crystal	space group	case	method	remark	result
SrScIn	P63/mmc	(0001) surface	an ML model of the study of adsorption in HSE06 (starting from r2SCAN's structures)	-	Cl adsorption energy (HSE06) -3.08 eV
monolayer InSe on Ti2CCl2	-	-	ML-r2SCAN+rVV10	-	work of separation without relaxation 0.22 J m⁻²
Bi2FeMgO18W5	P2_1	at a temperature of 300 K	ML-r2SCAN+U	-	κ_lat without phonon-isotope scattering 1.92 W m-1 K-1
calcium aluminum ruthenium oxide Ca2AlRuO6	C2/m	(130) slab	ML-r²SCAN	-	ionization energy 5.56 eV
single-layer SnSe2 contacted by Pb(100)	-	-	ML-r2SCAN+rVV10	-	work of separation without relaxation 0.65 J m⁻²
Pnma ZrGe(010)/Pm-3m BaSnO3(110) stack	-	-	ML-r2SCAN+rVV10	this method failed a lab check	work of separation 2.35 J m⁻²
lead gallium tantalum oxide Pb2GaTaO6	Fm-3m	(100) slab	ML-r²SCAN	-	ionization energy 5.70 eV
palladium rhodium antimonide Pd2RhSb	P4/mmm	(113) slab	ML-r²SCAN	-	surface energy 1.40 J m⁻²
ScB2/AlGaN2(000-1)	-	-	ML-r2SCAN with HSE06 band edges	this method failed a lab check	n-type Schottky barrier 0.21 eV
thorium cobalt boride Th3Co13B2	P1	-	ML-r²SCAN	-	free-carrier plasma frequency 1.98 eV
potassium palladium fluoride K3PdF7	Cm	-	ML-r²SCAN	-	static relative permittivity 5.53
KTaO3/YLu0.5Sc0.5O3 heterostructure, coherently strained to (001)-oriented BaSnO3	-	-	an ML model of a dielectric-dependent hybrid + spin-orbit coupling	this method failed a lab check	conduction band offset of YSc0.5Lu0.5O3 with respect to KTaO3 2.95 eV
amorphous Zr74Hf19Al7 oxide	-	-	ML-r2SCAN with HSE06's shift	a learned potential made the glass; this method failed a lab check	predicted Tauc gap 5.15 eV
melt-quenched amorphous titanium niobium lanthanum oxide (Ti0.54Nb0.29La0.17O2.06)	-	-	ML-r2SCAN+rVV10	a learned potential made the glass	energy of formation from the elements -3.27 eV/atom
iron lanthanum gallium oxide FeLaGaO4	Imma	-	ML-r2SCAN+U	-	electron effective mass 0.47 m₀
PdRu3	Cmcm	(041) surface	ML-r²SCAN	-	surface energy 2.49 J m⁻²
ordered Sn0.75Ge0.25O2	Immm	point defect H_i	an ML model of the study of a defect (r2SCAN, against HSE06's band edges)	further charges may be stable	defect formation energy for a midgap Fermi level, minimized over the allowed atomic chemical potentials -0.49 eV
amorphous Sn65Ti13Mg12Ga10 oxide	-	-	ML-r2SCAN with HSE06's shift	a learned potential made the glass; this method failed a lab check	predicted Tauc gap 3.02 eV
cesium copper tin telluride Cs2Cu2SnTe4	C222	-	ML-r2SCAN+rVV10	-	m_h 0.74 m₀
amorphous SiO2/HfO2 with an oxide layer of 75% Cs and 25% Y	-	-	ML-r²SCAN	a learned potential made the glass; this method failed a lab check; the HfO2 is largely crystalline	ΔV_T -1.790 V
sodium scandium bromide Na3ScBr6	P2_1/c	-	ML-r2SCAN+rVV10	without LO-TO splitting	highest phonon wavenumber at q = 0 (without LO–TO splitting) 256 cm^-1
GdLi2O5	Pmmn	(010) surface, from the bulk band edges	ML-r²SCAN	-	ionization energy 5.15 eV
amorphous Al70Mo16Sc9Zr5 oxide	-	-	ML-r2SCAN+rVV10	a learned potential made the glass	mass per unit volume 3.97 g/cc
amorphous Al2O3-SrO-SiO2 (molar ratio 55:26.4:18.6)	-	-	ML-r²SCAN	a learned potential made the glass	static relative permittivity 8.5
Sr2LaNbO6	Fm-3m	-	ML-r²SCAN	-	bulk modulus B_0 130 GPa
Ca3H23K4Rb7Sr3	P-1	-	ML-HSE06	-	predicted band-gap energy 3.92 eV
Cs4Be3Cl10	I4/mmm	-	ML-r2SCAN+rVV10	-	predicted band-gap energy 6.09 eV
TiCr2/ZnTe(001)	-	-	ML-r²SCAN	-	interface energy E_int 0.75 J m⁻²
O6PoRb6	R-3	O vacancy diffusion, ion charge: 2, path: the easiest	ML-HSE06 on a learned potential's paths	-	E_mig 0.94 eV
half-Heusler FeTeTi	-	point defect Fe_Ti, at the allowed chemical potentials that minimize its formation energy	ML-r2SCAN+rVV10 with HSE06 band edges	further charges may be stable	defect formation energy at mid-gap 1.30 eV
Pu-Tc compound PuTc2	Fd-3m	-	ML-PBEsol	-	resistivity ρ at 300 K 79 μΩ cm
scandium aluminum lutetium nitride ScAl2LuN4	R-3m	neutral point defect V_N, in the nitrogen-rich limit	ML-r²SCAN	-	formation enthalpy 4.19 eV